Output of a DFT surrogate for possibly hypothetical materials (not simulated directly):

Mg3SiO4 [P2/c] / ML-r2SCAN+U and HSE06 / total infrared intensity: 5623 km/mol
nickel hafnium oxide (Ni2HfO4) [Cmmm, no. 65] / ML-r2SCAN+U shifted to the HSE06 gap / refractive index at long wavelengths: 2.04
ScPt6Sn intermetallic [P4/mmm, no. 123] / ML-DFT-r2SCAN / elastic constant (C33): 297 GPa
MnO(TeO4) [P4/n] / ML-DFT-r2SCAN / Debye temperature of the mean phonon frequency: 787 K
francium rubidium aluminum fluoride (FrRbAlF5) [Cmcm, no. 63] / ML-DFT-HSE06 / birefringence: 0.009
Ir2RhMg2Y3As [Amm2, no. 38] / ML-DFT-r2SCAN / reflectance (450 nm): 51.7 %
americium copper tin sulfide (Am3CuSnS7) [Cc, no. 9], 300 K / ML-DFT-r2SCAN / heat capacity weighted anharmonic linewidth percent of frequency: 3.25
RuAs2(101) grown on TiO2(100) [P42/mnm] / ML-r2SCAN+rVV10 with HSE06 band edges / conduction offset (film less substrate): 0.13 eV
europium rhodium selenide (EuRhSe3) [P31c, no. 159] / ML-DFT-r2SCAN / interband ε2 (0.75 eV): 17.3
Pb2LaAcRb2Br12 [Cm, no. 8] / ML-r2SCAN+rVV10 shifted to the HSE06 gap / predicted onset above band gap: 0.117 eV
PuBa6Se2Br3 [C2/m, no. 12] / ML-r2SCAN+rVV10 / highest plasma frequency: 1.04 eV
Cs6SnRu3PbO19 [Cc] / ML-r2SCAN shifted to the HSE06 gap / predicted onset above band gap: 0.002 eV